Properties predicted by machine learning for real and hypothetical materials.

compound; symmetry; theory; result
KCuBr₆; P-1, triclinic; ML-r2SCAN + spin-orbit coupling; spin-splitting parameter α of the valence band 0.0000 eV Å
ZrTaRh₆; P3m1, trigonal; ML-r²SCAN; CIELAB lightness L* 80.2